Values estimated by a neural network for real and hypothetical materials (not first-principles results).

When Mg2OSe [I-42d] (temperature: 300 K) is calculated with ML-r²SCAN+rVV10, the isotopically pure lattice thermal conductivity is 12.5 W/mK.

When the magnesium cobalt fluoride MgCoF5 [Immm] is calculated with ML-r²SCAN+U+rVV10 (remark: without LO-TO splitting), the top zone-centre optical mode is 653 cm^-1.

When CoAg3Te4 [I422] is calculated with ML-DFT-PBEsol, the predicted band gap is 0.00 eV.

When Li on Cd's site in CdO [Fm-3m] is calculated with ML-r²SCAN with HSE06 band edges (remark: further charges may be stable), the ε(0/−1) − E_v is 0.19 eV.

When SmFe2Co2B [Cmm2] is calculated with ML-DFT-r2SCAN (remark: without LO-TO splitting), the top zone-centre optical mode is 636 cm^-1.

We ran ML-r²SCAN+rVV10 on a Sc2O2S(0001) slab [P63/mmc] and found that its surface energy σ is 1.16 J m⁻².

When the (310) surface of Zr4P3 [I-43d] is calculated with ML-DFT-r2SCAN, the surface energy σ is 1.58 J m⁻².

When LaHfSbO5 [Pm] is calculated with ML-r²SCAN+rVV10, the electron effective mass m* is 0.87 m_0.

When the Ag_In–In_Ag double antisite in cesium indium silver oxide Cs12In5Ag18O40 [P2/m] (charge: 0) is calculated with ML-DFT-r2SCAN, the defect formation energy E_form of a closely spaced antisite pair is 0.64 eV.

We ran ML-DFT-HSE06 on NaMg2GaTe4 [C2/m] and found that its predicted band gap is 1.76 eV.

When the β-Al0.75In0.5Ga0.75O3–β-Al0.25In0.5Ga1.25O3 heterointerface, strained to β-Al0.5In0.25Ga1.25O3 (001) is calculated with an ML model of a dielectric-dependent hybrid+SOC (remark: this method failed a lab check), the VBO (β-Al0.75In0.5Ga0.75O3 relative to β-Al0.25In0.5Ga1.25O3) is -0.09 eV.

When a neutral K vacancy in K2Zn2O3 [P21/c] (K-rich) is calculated with ML-r²SCAN+rVV10, the defect formation enthalpy ΔH_f is 2.95 eV.